Predictions of a model fitted to DFT for possibly hypothetical materials:

amorphous Mg54Al46 oxide was studied in ML-DFT-r2SCAN (remark: a learned potential made the glass), where its energy of formation equals -2.95 eV per atom. amorphous Ta43Si38Mg13Ti6 oxide was studied in ML-DFT-r2SCAN (remark: a learned potential made the glass), where its energy of formation equals -2.95 eV per atom. amorphous Ga₀.₁₄Ge₀.₀₆Te₀.₆₄S₀.₁₆ was studied in ML-r2SCAN+D3 (remark: a learned potential made the glass), where its energy of formation equals -0.13 eV per atom. amorphous silicon strontium yttrium oxynitride (Sr/(Si+Sr+Y) = 0.2, Y/(Si+Sr+Y) = 0.08, N/(N+O) = 0.36) was studied in ML-DFT-r2SCAN (remark: a learned potential made the glass), where its energy of formation equals -2.36 eV per atom. amorphous Si₀.₅₅Sc₀.₄₅O₁.₇₇₅ was studied in ML-DFT-r2SCAN (remark: a learned potential made the glass), where its energy of formation equals -3.23 eV per atom. Within ML-DFT-r2SCAN, amorphous Si₀.₅₆Mg₀.₄₄O₁.₅₆ (remark: a learned potential made the glass) is found to have an energy of formation of -2.92 eV per atom. amorphous Sb44Y36La11Mg9 oxide was studied in ML-DFT-r2SCAN (remark: a learned potential made the glass), where its energy of formation equals -2.76 eV per atom. amorphous Ga₀.₀₈As₀.₉₂ was studied in ML-r2SCAN+D3 (remark: a learned potential made the glass), where its energy of formation equals -0.07 eV per atom. Within ML-DFT-r2SCAN, amorphous silicon tantalum oxynitride (Ta/(Si+Ta) = 0.14, N/(N+O) = 0.1) (remark: a learned potential made the glass) is found to have an energy of formation of -2.68 eV per atom. Within ML-DFT-r2SCAN, amorphous lanthanum silicon aluminum oxynitride (Si/(La+Si+Al) = 0.39, Al/(La+Si+Al) = 0.15, N/(N+O) = 0.21) (remark: a learned potential made the glass) is found to have an energy of formation of -2.94 eV per atom. amorphous Y56Si33La11 oxynitride with 35% N was studied in ML-DFT-r2SCAN (remark: a learned potential made the glass), where its energy of formation equals -2.78 eV per atom. Within ML-DFT-r2SCAN, amorphous silicon yttrium scandium oxynitride (Y/(Si+Y+Sc) = 0.2, Sc/(Si+Y+Sc) = 0.06, N/(N+O) = 0.28) (remark: a learned potential made the glass) is found to have an energy of formation of -2.54 eV per atom. amorphous As₀.₅₂Sb₀.₀₆S₀.₄₂ was studied in ML-r2SCAN+D3 (remark: a learned potential made the glass), where its energy of formation equals -0.01 eV per atom. Within ML-r2SCAN+D3, amorphous Ga₀.₄₄Ge₀.₂₇S₀.₂₉ (remark: a learned potential made the glass) is found to have an energy of formation of -0.36 eV per atom. Within ML-r2SCAN+D3, amorphous As₀.₃₂Sb₀.₁Te₀.₅₈ (remark: a learned potential made the glass) is found to have an energy of formation of 0.09 eV per atom. Within ML-r2SCAN+D3, amorphous Ge38As23Se31Te8 (remark: a learned potential made the glass) is found to have an energy of formation of -0.02 eV per atom.